{"compound": "Cs₂Zn₁₉Te₂₀", "space_group": "P-4m2, tetragonal", "method": "ML-r2SCAN+rVV10", "energy of formation [eV per atom]": -0.6}
{"compound": "Mg₃TlZnSbO₈", "space_group": "P-1, triclinic", "method": "ML-r²SCAN", "remark": "without LO-TO splitting", "top optical phonon [cm⁻¹]": 667}
{"compound": "LiCu2TaS4", "space_group": "P-42m", "system": "(102) surface", "method": "an ML model of the study of adsorption in HSE06+D4 (starting from r2SCAN+rVV10's structures)", "adsorption energy of CO by HSE06+D4 [eV]": -1.2}
{"compound": "NdAu₂Ga₂", "space_group": "I4/mmm, tetragonal", "method": "ML-r²SCAN", "plasma frequency [eV]": 6.0}
{"compound": "Pt₃GeSe₅", "space_group": "Cm, monoclinic", "method": "ML-r2SCAN+rVV10", "plasma frequency [eV]": 2.3}
{"compound": "CdGa6Hg2Se6S6", "space_group": "C2", "method": "ML-r2SCAN+rVV10", "energy of formation [eV per atom]": -0.7}
{"compound": "CuZn₂SeO₆", "space_group": "C2/c, monoclinic", "method": "ML-r²SCAN", "mean electron mass [electron masses]": 1.3}
{"compound": "GaAs", "space_group": "P6₃mc, hexagonal", "system": "silicon substitutional on gallium", "method": "ML-DD-RSH-CAM", "remark": "further charges may be stable", "transition level above valence band (+1/0) [eV]": 1.5}
{"compound": "Ba₂Ga₃As", "space_group": "Pmm2, orthorhombic", "system": "(111)-oriented surface", "method": "ML-r²SCAN", "work function [eV]": 3.1}
{"compound": "aluminum(110)/yttrium niobate (22-1)", "method": "ML-r2SCAN+rVV10 with HSE06 band edges", "remark": "this method failed a lab check", "electron barrier [eV]": 0.7}
{"compound": "amorphous Al42Si34Hf24 oxide", "method": "ML-r2SCAN+rVV10", "remark": "a learned potential made the glass", "Young's modulus [GPa]": 110}
{"compound": "Y3CuGeS7", "space_group": "P63", "system": "(10-10) surface", "method": "ML-r²SCAN", "ionization potential [eV]": 5.8}
{"compound": "MgMnO₃", "space_group": "R3c, rhombohedral", "system": "(11-20)-oriented surface", "method": "ML-r²SCAN", "ionization potential [eV]": 6.7}
{"compound": "stack with a mixed oxide of barium (75%) and germanium (25%) between amorphous SiO₂ and amorphous HfO₂", "method": "ML-r²SCAN", "remark": "a learned potential made the glass; this method failed a lab check; the HfO2 is largely crystalline", "threshold shift [V]": -1.13}
{"compound": "amorphous Zr₀.₆₁Bi₀.₂₁Ti₀.₁₁Y₀.₀₇O₁.₈₆", "method": "ML-r2SCAN+rVV10", "remark": "a learned potential made the glass", "formation energy [eV/atom]": -3.2}
{"compound": "monolayer ZrS3 on NbSe2", "method": "ML-r2SCAN+rVV10", "unrelaxed work of separation [J/m²]": 0.3}